Estimated by a model fitted to DFT

compound & symmetry & system & method & result \\
\hline
zinc-blende AlAs & - & one Ge atom in place of a host Al atom adjacent to Ca occupying one Al site & ML-HSE06 & energy released by the reaction Ca_Al(0) + Ge_Al(+1) → Ca_Al–Ge_Al(+1) 0.19 eV \\
diamond & - & nearest-neighbour configuration of an extra Li atom between lattice sites and Ga occupying one C site & surrogate HSE06 & binding energy (attraction positive) for Ga_C(0) + Li_i(+1) → Ga_C–Li_i(+1) 1.25 eV \\
InGaZnO4 & P2/m & As_O-H_i pair, an ordered alloy & ML-estimated HSE06 & binding energy at E_F = mid-gap -0.01 eV \\
bixbyite In2O3 & Ia-3 & vacancy left by a missing O atom next to the Ca-on-In substitution & estimated HSE06 & complex binding energy for total charge +2 0.47 eV \\
zinc-blende SiGe & F-43m & Pt_Si-Sn_Si complex, an ordered alloy & surrogate HSE06 & binding energy (positive if they attract) (Fermi level at the valence band's top) 0.03 eV \\
β-Ga2O3 & - & W_Ga-C_i pair & ML-HSE06 & binding energy (Fermi level at the conduction band's bottom) 0.78 eV \\
rutile GeO2 & P42/mnm & single Cd atom replacing Ge adjacent to a single Sb atom replacing Ge & estimated HSE06 & binding energy at E_F = the conduction band's bottom 0.87 eV \\
wurtzite GaN & - & nearest-neighbor pair of an extra, interstitial Fe atom and a Nb atom occupying a Ga site & ML-HSE06 & fixed-charge binding energy for Nb_Ga(+2) + Fe_i(+2) → Nb_Ga–Fe_i(+4) -1.53 eV \\
theta-Al2O3 & - & iodine substituting for oxygen beside gallium at an aluminum site & ML-HSE06 & binding energy for Ga_Al(0) + I_O(-1) → Ga_Al–I_O(-1) 0.72 eV \\
rhombohedral LaAlO3 & R-3c & substitutional C on the O site in the first coordination shell of one Si atom in place of a host Al atom & ML-estimated HSE06 & binding energy (positive if they attract) (between neutral defects) 3.11 eV \\
fluorite CeO2 & - & Cl on O's site next to Zn on Ce's site & ML-predicted HSE06 & reaction energy gain for Cl_O(+3) + Zn_Ce(+1) → Cl_O–Zn_Ce(+4) 1.44 eV \\
wurtzite AlN & - & complex of the H_i defect and the Se_N substitutional defect at nearest-neighbour separation & surrogate HSE06 & binding energy at E_F = the valence band's top -0.39 eV \\
wurtzite ZnO & P63mc & complex of Cd substituting for Zn and one La atom in place of a host Zn atom at nearest-neighbour separation & ML-estimated HSE06 & binding energy (positive if they attract) (Cd_Zn(0) + La_Zn(+1) → Cd_Zn–La_Zn(+1)) 0.06 eV \\
m-ZrO2 & - & B occupying one Zr site directly beside the Nb-on-Zr substitution & ML-estimated HSE06 & association energy for B_Zr(-1) + Nb_Zr(-1) → B_Zr–Nb_Zr(-2) 0.06 eV \\
α-quartz SiO2 & P3221 & first-neighbour pair formed by an interstitial K atom and an interstitial Na atom & ML-HSE06 & binding energy (positive if they attract) (between neutral defects) 3.65 eV \\
tungstenite (WS2) & P63/mmc & Zn_W-C_i complex & surrogate HSE06 & binding energy when E_F lies at the valence band's top 2.16 eV \\
HfZrO4 & Pc & Na_Hf-Fe_i pair, an ordered alloy & ML-HSE06 & charge-neutral pair binding energy 6.57 eV \\
ferroelectric orthorhombic HfO2 & - & S on O's site next to Si on Hf's site & surrogate HSE06 & defect-pair binding energy for S_O(0) + Si_Hf(0) → S_O–Si_Hf(0) 1.74 eV \\
diamond-cubic Ge & - & Co interstitial paired with a Li_i interstitial & ML-HSE06 & binding energy of the 0 complex 0.02 eV \\
zinc-blende InP & - & nearest-neighbor pair of an extra, interstitial manganese atom and the phosphorus vacancy & ML-HSE06 & binding energy of the complex formed via v_P(+1) + Mn_i(0) → v_P–Mn_i(+1) 1.33 eV \\
hexagonal La2O3 & - & first-neighbour pair formed by a single O interstitial and an extra La atom between lattice sites & ML-HSE06 & charge-conserving binding energy for La_i(+3) + O_i(0) → La_i–O_i(+3) 0.17 eV \\
cubic BAs & - & La at a site normally held by B and the Si-on-As substitution side by side & ML-HSE06 & binding energy for E_F pinned at mid-gap -0.01 eV \\
rutile SnO2 & P42/mnm & P_Sn-Na_i pair & surrogate HSE06 & binding energy of the pair in charge state +2 -0.01 eV \\
MgO & Fm-3m & N substituting for O beside C replacing a Mg atom & estimated HSE06 & defect-pair binding energy for C_Mg(0) + N_O(-1) → C_Mg–N_O(-1) 2.33 eV \\